Output of a DFT surrogate (not calculations).

ML-r2SCAN+rVV10 predicts that Na₃GeTe₃ (P2₁/c) has an electron band mass of 0.73 mₑ.
ML-PBEsol gives MoBe₂ (Fd3̄m) an electrical resistivity at 300 K of 18.5 μΩ cm.
ML-PBEsol gives Y₇Hf₈ScN₁₄ (P3̄m1) a predicted band gap of 0.00 eV.
an ML model of a dielectric-dependent hybrid with spin–orbit coupling predicts that β-AlIn0.5Ga0.5O3/β-In0.5Ga1.5O3 on β-In0.25Ga1.75O3(001) (remark: this method failed a lab check) has a conduction band offset Ec(β-In₀.₅Ga₁.₅O₃) − Ec(β-AlIn₀.₅Ga₀.₅O₃) of -0.43 eV.
ML-r2SCAN+rVV10 with HSE06 band edges predicts that trirutile MgSb₂O₆(100) on top of cubic GaAs(100) has a valence band offset Ev(MgSb₂O₆) − Ev(GaAs) of -3.13 eV.
ML-r2SCAN predicts that Ba₂ZnSnO₅ (Cmc2₁) has an electronic contribution to the dielectric constant of 4.02.
an ML model of a learned potential predicts that amorphous Al66Si28Ti6 oxide has a ρ_mass of 2.71 g cm⁻³.
ML-r2SCAN predicts that largely disordered Ba₃Al in contact with HfSiO₄ (remark: a learned potential made the glass) has a work per unit area to separate the interface without relaxation of 2.75 J/m².